Estimates, from a fitted model

For each compound: ML-estimated incompressibility [GPa]; ML-estimated Debye temperature [kelvin]; ML-estimated fusion temperature [K]
Zr3Mn11 = 127 391 1600
Sr3PN = 56 325 1600
SiAsRh = 160 408 1500
ScGaTeO6 (P42nm, tetragonal) = 198 611 1800
Nb2AlB = 182 550 2200
NdDyO3 = 151 400 2500
Li2Mo2O7 = 39.8 354 890
Rb2Na2Gd6Ge6O23 = 92 364 1700
Mn7O3 = 118 439 1600
KI3 = 7.3 97.0 510
Sc0.68Zr0.32F3.1 (Pm-3m, cubic) = 66 442 1600
Sm2W2O7 = 169 417 2100
YLu (R-3m, rhombohedral) = 45.1 197 1700
CaFe(GeO3)2 = 108 447 1500
Ta14S5 = 215 277 2200
SrCrH22O15 = 24.9 368 510
Rb2SnSb2 (Ibam) = 15.5 134 810
HfFe = 163 365 2100
Sr2Te9V3 = 32.9 157 1100
Be4H2Pb2O9 = 105 431 1300
PdS2O6 = 18.2 244 610
LuCo12 = 163 395 1700
K5Te2Br13 = 14.7 137 870
BaNaF3 = 55 352 1300
GeBrO = 17.3 185 630
Gd0.97Eu0.03 = 36.1 174 1500
La2Pd2O7 = 157 410 1800
Lu2Te3 = 39.4 184 1800
Sr0.1Na0.9 = 7.6 157 420
Hf2.06Pt2Sn0.94 = 182 243 2100
MnCu2Ag6Se7 = 59 163 980
Au0.51Pd0.49 = 177 216 1500